Q: What does ML-PBEsol with spin–orbit coupling give for ZnMg3 (Immm)?
A: The electrical resistivity at 300 K is 7 μΩ cm.